Predictions of a model fitted to DFT for materials that may not exist (not first-principles results)

ML-r2SCAN+rVV10 with HSE06 band edges run on arsenic (0001)/single-layer indium monoselenide junction (remark: this method failed a lab check) finished: φBn = 0.51 eV
ML-r2SCAN+rVV10 with HSE06 band edges run on monolayer WS2 on Rh(111) (remark: this method failed a lab check) finished: φBn = 0.94 eV
ML-r2SCAN+rVV10 with HSE06 band edges run on thallium (0001)/single-layer indium monoselenide junction (remark: this method failed a lab check) finished: φBn = 0.04 eV
ML-r2SCAN+rVV10 with HSE06 band edges run on Ti3C2Cl2/single-layer MoSSe (Se side down) junction (remark: this method failed a lab check) finished: φBn = 1.00 eV
ML-r2SCAN+rVV10 with HSE06 band edges run on cobalt (0001)/single-layer zirconium triselenide junction (remark: this method failed a lab check) finished: φBn = 0.20 eV
ML-r2SCAN+rVV10 with HSE06 band edges run on molybdenum (111)/single-layer molybdenum ditelluride junction (remark: this method failed a lab check) finished: φBn = 0.63 eV
ML-r2SCAN+rVV10 with HSE06 band edges run on chromium (110)/single-layer palladium diselenide junction (remark: this method failed a lab check) finished: φBn = 1.14 eV
ML-r2SCAN+rVV10 with HSE06 band edges run on zirconium ditelluride/single-layer zirconium disulfide junction (remark: this method failed a lab check) finished: φBn = 0.27 eV
ML-r2SCAN+rVV10 with HSE06 band edges run on cadmium (10-10)/single-layer α-In2Se3 (tetrahedral indium down) junction (remark: this method failed a lab check) finished: φBn = 0.15 eV
ML-r2SCAN+rVV10 with HSE06 band edges run on monolayer HfS2 on Ru(0001) (remark: this method failed a lab check) finished: φBn = 0.41 eV
ML-r2SCAN+rVV10 with HSE06 band edges run on tin (101)/single-layer gallium(II) sulfide junction (remark: this method failed a lab check) finished: φBn = 0.62 eV
ML-r2SCAN+rVV10 with HSE06 band edges run on Td-MoTe2/single-layer antimony telluride junction (remark: this method failed a lab check) finished: φBn = 0.32 eV